# Neural-network predictions for real and hypothetical materials (not first-principles results)

Q: What does ML-HSE06+SOC give for the Mg₀.₂₅Zn₀.₇₅Se/Al₀.₈₁₂₅In₀.₁₈₇₅As heterojunction, (001) orientation, at the in-plane lattice constant of GaAs (remark: this method failed a lab check)?
A: The conduction-band offset (In₀.₁₈₇₅Al₀.₈₁₂₅As minus Zn₀.₇₅Mg₀.₂₅Se) is 0.14 eV.

Q: What does ML-HSE06+SOC give for the Cd₀.₄₃₇₅Zn₀.₅₆₂₅Se/Al₀.₆₂₅In₀.₃₇₅As heterojunction, (001) orientation, at the in-plane lattice constant of GaSb (remark: this method failed a lab check)?
A: The conduction-band offset (In₀.₃₇₅Al₀.₆₂₅As minus Zn₀.₅₆₂₅Cd₀.₄₃₇₅Se) is 0.32 eV.

Q: What does ML-HSE06+SOC give for Ge/Si0.875Ge0.125 on Si(001) (remark: this method failed a lab check)?
A: The conduction-band offset (Si₀.₈₇₅Ge₀.₁₂₅ minus Ge) is -0.36 eV.

Q: What does ML-HSE06+SOC give for the Al₀.₈₇₅Ga₀.₁₂₅P₀.₆₈₇₅Sb₀.₃₁₂₅/GaP₀.₈₁₂₅As₀.₁₈₇₅ heterojunction, (001) orientation, at the in-plane lattice constant of Si₀.₅Ge₀.₅ (remark: this method failed a lab check)?
A: The conduction-band offset (GaAs₀.₁₈₇₅P₀.₈₁₂₅ minus Al₀.₈₇₅Ga₀.₁₂₅P₀.₆₈₇₅Sb₀.₃₁₂₅) is 0.22 eV.

Task: estimate the ML-HSE06+SOC result for In0.6875Ga0.3125As/Al0.75Ga0.25Sb on InP(001) (remark: this method failed a lab check).
Answer: conduction-band offset (Al₀.₇₅Ga₀.₂₅Sb minus In₀.₆₈₇₅Ga₀.₃₁₂₅As) 0.98 eV

Task: estimate the ML-HSE06+SOC result for the Cd₀.₈₁₂₅Zn₀.₁₈₇₅Te/Cd₀.₆₈₇₅Mg₀.₃₁₂₅S₀.₂₅Te₀.₇₅ heterojunction, (001) orientation, at the in-plane lattice constant of MgTe (remark: this method failed a lab check).
Answer: conduction-band offset (Cd₀.₆₈₇₅Mg₀.₃₁₂₅S₀.₂₅Te₀.₇₅ minus Zn₀.₁₈₇₅Cd₀.₈₁₂₅Te) -0.07 eV

Task: estimate the ML-HSE06+SOC result for the AlSb/Al₀.₃₁₂₅In₀.₆₈₇₅As heterojunction, (001) orientation, at the in-plane lattice constant of GaSb (remark: this method failed a lab check).
Answer: conduction-band offset (In₀.₆₈₇₅Al₀.₃₁₂₅As minus AlSb) -1.03 eV

Task: estimate the ML-HSE06+SOC result for the In₀.₂₅Al₀.₁₈₇₅Ga₀.₅₆₂₅As/Ga₀.₇₅Al₀.₂₅As heterojunction, (001) orientation, at the in-plane lattice constant of AlAs₀.₆₈₇₅Sb₀.₃₁₂₅ (remark: this method failed a lab check).
Answer: conduction-band offset (Al₀.₂₅Ga₀.₇₅As minus In₀.₂₅Al₀.₁₈₇₅Ga₀.₅₆₂₅As) 0.16 eV

Q: What does ML-HSE06+SOC give for the InP/In₀.₅Al₀.₁₈₇₅Ga₀.₃₁₂₅As₀.₅Sb₀.₅ heterojunction, (110) orientation, at the in-plane lattice constant of InP (remark: this method failed a lab check)?
A: The conduction-band offset (In₀.₅Al₀.₁₈₇₅Ga₀.₃₁₂₅As₀.₅Sb₀.₅ minus InP) is 0.23 eV.

Q: What does ML-HSE06+SOC give for the GaSb₀.₉₃₇₅As₀.₀₆₂₅/Ga₀.₈₇₅Al₀.₁₂₅Sb heterojunction, (001) orientation, at the in-plane lattice constant of GaSb (remark: this method failed a lab check)?
A: The conduction-band offset (Al₀.₁₂₅Ga₀.₈₇₅Sb minus GaAs₀.₀₆₂₅Sb₀.₉₃₇₅) is 0.17 eV.

Q: What does ML-HSE06+SOC give for the Ga₀.₉₃₇₅Al₀.₀₆₂₅As/Ge heterojunction, (001) orientation, at the in-plane lattice constant of GaAs (remark: this method failed a lab check)?
A: The conduction-band offset (Ge minus Al₀.₀₆₂₅Ga₀.₉₃₇₅As) is -0.02 eV.

Q: What does ML-HSE06+SOC give for the In₀.₃₁₂₅Al₀.₆₈₇₅As₀.₀₆₂₅P₀.₉₃₇₅/Ga₀.₅Al₀.₅As heterojunction, (001) orientation, at the in-plane lattice constant of GaAs (remark: this method failed a lab check)?
A: The conduction-band offset (Al₀.₅Ga₀.₅As minus In₀.₃₁₂₅Al₀.₆₈₇₅As₀.₀₆₂₅P₀.₉₃₇₅) is 0.38 eV.

Task: estimate the ML-HSE06+SOC result for the Hg₀.₂₅Zn₀.₇₅S₀.₅₆₂₅Se₀.₄₃₇₅/Mg₀.₆₈₇₅Hg₀.₃₁₂₅S heterojunction, (110) orientation, at the in-plane lattice constant of Ge (remark: this method failed a lab check).
Answer: conduction-band offset (Hg₀.₃₁₂₅Mg₀.₆₈₇₅S minus Hg₀.₂₅Zn₀.₇₅S₀.₅₆₂₅Se₀.₄₃₇₅) 0.13 eV

Task: estimate the ML-HSE06+SOC result for the GaAs/Ga₀.₃₇₅Al₀.₆₂₅N heterojunction, (0001) orientation, at the in-plane lattice constant of ZnO (remark: this method failed a lab check).
Answer: conduction-band offset (Al₀.₆₂₅Ga₀.₃₇₅N minus GaAs) 0.75 eV

Q: What does ML-HSE06+SOC give for Al0.9375Ga0.0625N/In0.0625Al0.3125Ga0.625N on Al0.1875Ga0.8125N(0001) (remark: this method failed a lab check)?
A: The conduction-band offset (In₀.₀₆₂₅Al₀.₃₁₂₅Ga₀.₆₂₅N minus Al₀.₉₃₇₅Ga₀.₀₆₂₅N) is -1.09 eV.

Task: estimate the ML-HSE06+SOC result for the GaAs₀.₁₂₅P₀.₆₂₅Sb₀.₂₅/AlAs heterojunction, (001) orientation, at the in-plane lattice constant of Si (remark: this method failed a lab check).
Answer: conduction-band offset (AlAs minus GaAs₀.₁₂₅P₀.₆₂₅Sb₀.₂₅) -0.30 eV